{"formula": "GaHgTe₂", "sg": "#194", "xc": "ML-hybrid DFT (HSE06)", "predicted band gap [eV]": 0.00}
{"formula": "CaSrP₂O₇", "sg": "#14", "xc": "ML-hybrid DFT (HSE06)", "predicted band gap [eV]": 7.14}
{"formula": "AgY₄Li₃Se₂S₆", "sg": "#166", "xc": "ML-hybrid DFT (HSE06)", "predicted band gap [eV]": 2.75}
{"formula": "BiGaCd₃Lu₆S₁₂", "sg": "#31", "xc": "ML-hybrid DFT (HSE06)", "predicted band gap [eV]": 1.46}
{"formula": "Ba₇AlTe₉HPb₄", "sg": "#2", "xc": "ML-hybrid DFT (HSE06)", "predicted band gap [eV]": 1.72}
{"formula": "Ga₃RbCl₈", "sg": "#12", "xc": "ML-hybrid DFT (HSE06)", "predicted band gap [eV]": 5.03}
{"formula": "HgK₂GeTeSeS₂", "sg": "#8", "xc": "ML-hybrid DFT (HSE06)", "predicted band gap [eV]": 2.17}
{"formula": "Tl₅SbAs₂CO₁₂", "sg": "#4", "xc": "ML-hybrid DFT (HSE06)", "predicted band gap [eV]": 3.86}
{"formula": "Rh₂PdCoO₆", "sg": "#65", "xc": "ML-hybrid DFT (HSE06)", "predicted band gap [eV]": 0.00}
{"formula": "Rb2BO2(OH)", "sg": "Pnma", "xc": "ML-hybrid DFT (HSE06)", "predicted band gap [eV]": 5.06}
{"formula": "SrWN3", "sg": "P21/c", "xc": "ML-hybrid DFT (HSE06)", "predicted band gap [eV]": 2.14}
{"formula": "Ni2Sn2SbP2RhW4", "sg": "P4/mmm", "xc": "ML-hybrid DFT (HSE06)", "predicted band gap [eV]": 0.00}
{"formula": "BiCrO₄Cu", "sg": "#12", "xc": "ML-hybrid DFT (HSE06)", "predicted band gap [eV]": 2.05}
{"formula": "C₉H₁₆O₅S", "sg": "#4", "xc": "ML-hybrid DFT (HSE06)", "predicted band gap [eV]": 6.21}
{"formula": "ordered Sc₃Se₂.₅S₂.₅", "sg": "#2", "xc": "ML-hybrid DFT (HSE06)", "predicted band gap [eV]": 1.77}
{"formula": "AlPt₄Ge₃", "sg": "#6", "xc": "ML-hybrid DFT (HSE06)", "predicted band gap [eV]": 0.00}